| compound | space group | method | remark | result |
|---|---|---|---|---|
| RuB2 in contact with CdZnTe2(110) | - | ML-r2SCAN | - | interfacial energy γ 1.49 J/m^2 |
| ZrN(100)/1L GaTe | - | ML-r2SCAN+rVV10 | - | unrelaxed work of separation W_sep 1.00 J/m^2 |
| Sc2SnO4 | C2/c | ML-r2SCAN, with HSE06's ε∞ | - | total (electronic + ionic) dielectric constant 26.8 |
| CdPt on amorphous Al2O3 with 7 O/nm² between them | - | ML-r2SCAN | a learned potential made the glass; this method failed a lab check | EWF 5.79 eV |
| Zn4CaTe5 | R3m, #160 | ML-HSE06+D3 | - | predicted bandgap energy 1.97 eV |
| amorphous Hf42Si31Zr27 oxide | - | ML-r2SCAN | a learned potential made the glass | εs 13.8 |
| ThAg2K2S4 | C2/m, #12 | ML-r2SCAN | - | total (electronic + ionic) dielectric constant 12.0 |
| CuCaSrSb2 | Cmc2_1, #36 | ML-r2SCAN | - | modulus of elasticity in shear 20.5 GPa |